Estimated by a model fitted to DFT

formula  method  remark  result
Be(0001)/InP(111)B  ML-r²SCAN+rVV10  this method failed a lab check: work of separation  interface separation energy 1.64 J m-2
I4/m Nb5Te4(110) on Fm-3m Co(110)  ML-r²SCAN+rVV10  -  interface separation energy 1.97 J m-2
rhombohedral BaTiO3(11-20)/Na3AgO2(110)  ML-r²SCAN+rVV10  -  interface separation energy 1.19 J m-2
Cr3C(010)/AgAlS2(101)  ML-r²SCAN+rVV10  this method failed a lab check: work of separation  interface separation energy 2.83 J m-2
Pm-3m YbIn(100) on I-42d CuAlTe2(103)  ML-r²SCAN+rVV10  this method failed a lab check: work of separation  interface separation energy 1.6 J m-2
Hf5Ge3(10-11)/1T'-MoTe2(001)  ML-r²SCAN+rVV10  -  interface separation energy 1.47 J m-2
LaCuO3(10-14)/TiTc(110)  ML-r²SCAN+rVV10  -  interface separation energy 5.37 J m-2
TaSi2(0001)/Ta2Se(001)  ML-r²SCAN+rVV10  -  interface separation energy 0.91 J m-2
ZrTe(11-20)/Rb2O(110)  ML-r²SCAN+rVV10  this method failed a lab check: work of separation  interface separation energy 1.52 J m-2
F-43m GaP(110) on F-43m ZrCoBi(110)  ML-r²SCAN+rVV10  -  interface separation energy 1.62 J m-2
Ca(001)/HfSi2(111) (C49 type) interface  ML-r²SCAN+rVV10  this method has passed no lab check, and failed one on pairs that react  work of interfacial separation per unit area 2.3 J m-2
LiCoO2(10-14)/SiSe2(110)  ML-r²SCAN+rVV10  -  interface separation energy 0.4 J m-2